Predictions of a model fitted to DFT for possibly hypothetical materials.

compound & theory & remark & formation energy E_f [eV per atom] \\
\hline
amorphous Ge33Ga14Si14As39 & ML-r2SCAN+D3 & a learned potential made the glass & -0.23 \\
a-Si–Mg–Ti–O–N (23.5 at.% Si, 15.1 at.% Mg, 3.4 at.% Ti, 35.9 at.% O and 22 at.% N) & ML-r2SCAN & a learned potential made the glass & -2.20 \\
a-AsS (atomic ratio As:S = 14:86) & ML-r2SCAN+D3 & a learned potential made the glass & 0.02 \\
amorphous Y49S42La9 oxide & ML-r2SCAN & a learned potential made the glass & -3.10 \\
a-Si–Ca–Al–O–N (27.8 at.% Si, 11.6 at.% Ca, 2.1 at.% Al, 35.1 at.% O and 23.4 at.% N) & ML-r2SCAN & a learned potential made the glass & -2.29 \\
a-Si–Ta–Al–La–O–N (18 at.% Si, 7.3 at.% Ta, 7 at.% Al, 4.4 at.% La, 46.8 at.% O and 16.4 at.% N) & ML-r2SCAN & a learned potential made the glass & -2.52 \\
a-Ta–La–Al–O (16.9 at.% Ta, 11.3 at.% La, 5 at.% Al and 66.8 at.% O) & ML-r2SCAN & a learned potential made the glass & -3.25 \\
a-Si–Ta–Ti–O–N (25 at.% Si, 6.2 at.% Ta, 3.5 at.% Ti, 50.9 at.% O and 14.4 at.% N) & ML-r2SCAN & a learned potential made the glass & -2.44 \\